Surrogate-model predictions

Q: What does ML-estimated HSE06 give for the Cu_Zr-Ti_Zr complex in baddeleyite (ZrO2)?
A: The Eb (positive if bound) for EF at midgap is 0.36 eV.

Task: estimate the ML-HSE06 result for migration of the Au_C–Vac_C pair in 3C-SiC (+1 charge state).
Answer: migration barrier 4.6 eV

Q: What does ML-HSE06 give for chromium hopping between interstitial positions in garnet Al5Y3O12 (+1 charge state)?
A: The migration barrier is 0.58 eV.

Q: What does surrogate HSE06 give for the P_Ge-Li_i complex in Ge?
A: The Eb (positive if bound) for P_Ge^• + Li_i^• ⇌ (P_Ge-Li_i)^•• is -0.38 eV.

Task: estimate the ML-HSE06 result for the Y_Hf-Li_i complex in monoclinic HfO2.
Answer: Eb (positive if bound) for Y_Hf′ + Li_i′ ⇌ (Y_Hf-Li_i)′′ -0.02 eV

Q: What does estimated HSE06 give for the Zn_Ti-H_i complex in rutile (TiO2)?
A: The Eb (positive if bound) for Zn_Ti′′ + H_i^• ⇌ (Zn_Ti-H_i)′ is 0.28 eV.

Task: estimate the ML-predicted HSE06 result for Ca on Si's site next to F on O's site in alpha-quartz SiO2 (P3221) (remark: shallow levels aren't counted).
Answer: (+/0) charge transition level above the VBM 1.38 eV

Q: What does ML-estimated HSE06 give for the Mn_Ga-Ta_Ga complex in GaN?
A: The Eb (positive if bound) for Mn_Ga′ + Ta_Ga^• ⇌ (Mn_Ga-Ta_Ga)^× is 0.89 eV.

Task: estimate the estimated r2SCAN result for magnesium hopping between interstitial positions in diamond-cubic C (neutral).
Answer: migration barrier 2.36 eV

Q: What does estimated HSE06 give for the Be_Al-Fe_i complex in rhombohedral AlLaO3 (R-3c) (remark: shallow levels aren't counted)?
A: The (+/0) charge transition level below the CBM is 2.75 eV.

Task: estimate the ML-estimated HSE06 result for the Mg_Si-Zn_Si complex in β-Si3N4.
Answer: Eb (positive if bound) for EF at the CBM -2.2 eV

Q: What does ML-estimated HSE06 give for the Al_Si-Na_i complex in tetragonal ZrSiO4 (I4_1/amd) (remark: shallow levels aren't counted)?
A: The (+/0) charge transition level below the CBM is 6.12 eV.